# Output of a DFT surrogate for real and hypothetical materials

Crystal & Space group & System & Theory & Remark & Result \\
\hline
Au1 Cr1 Sr1 Te3 & P2$_{1}$/m & - & ML-r²SCAN+rVV10 & - & estimated band gap 0.00 eV \\
As6 Ba5 Sn2 & Pbam & migration of the Ba interstitial, ion charge: 2, path: the easiest & ML-HSE06 on a learned potential's paths & - & diffusion barrier 0.75 eV \\
largely disordered Ni3Ca on amorphous HfO2 with 2 O/nm² between them & - & - & ML-DFT-r2SCAN & a learned potential made the glass; this method failed a lab check & EWF 3.82 eV \\
N1 O4 Ta3 & C2/m & - & ML-DFT-r2SCAN & - & enthalpy of formation -2.39 eV per atom \\
K1 Mg2 P2 Rb1 & P4mm & - & ML-GW (G0W0@r²SCAN) & - & estimated band gap 2.84 eV \\
Ga6 Rh1 Sr2 (100) surface & Fd$\bar{3}$m & - & ML-DFT-r2SCAN & - & surface energy γ 0.75 J/m^2 \\
Ga1 Mo3 O8 Zn2 & P4$_{3}$2$_{1}$2 & - & ML-r²SCAN+U & - & shear modulus G 59 GPa \\
1L-Bi$_{2}$Te$_{3}$ contacted by Sb(01$\bar{1}$2) & - & - & ML-r²SCAN+rVV10 & - & unrelaxed W$_{sep}$ 0.34 J/m^2 \\
Al4 Cu15 Ge1 (001) surface & P4/mmm & - & ML-DFT-r2SCAN & - & surface energy γ 1.51 J/m^2 \\
CsAg3Be2 & Imma & - & ML-DFT-PBEsol & - & enthalpy of formation 0.15 eV per atom \\
amorphous Sr$_{0.6}$Ho$_{0.4}$O$_{1.2}$/GaN interface & - & - & ML-r²SCAN with hybrid band edges & a learned potential made the glass; this method failed a lab check; 4f levels left out & CBO (Sr$_{0.6}$Ho$_{0.4}$O$_{1.2}$ relative to GaN) 1.27 eV \\
1L-PtTe$_{2}$ contacted by Au(111) & - & - & ML-r²SCAN+rVV10 with HSE06 band edges & this method failed a lab check & barrier height Φ$_{Bn}$ 0.74 eV \\